Q: What does ML-DFT (r2SCAN) give for La4AuAl3O12 (space group C2/m)?
A: The predicted E$_{g}$ is 1.77 eV.

Task: estimate the ML-DFT (r2SCAN) result for CaAuIn$_{2}$ (space group No. 63).
Answer: predicted E$_{g}$ 0.00 eV

Task: estimate the ML-DFT (r2SCAN) result for BaTl$_{6}$Zn$_{3}$Ge$_{2}$Te$_{12}$ (space group No. 81).
Answer: predicted E$_{g}$ 0.73 eV

Q: What does ML-DFT (r2SCAN) give for Bi$_{3}$Rh$_{5}$O$_{12}$ (space group No. 146)?
A: The predicted E$_{g}$ is 0.78 eV.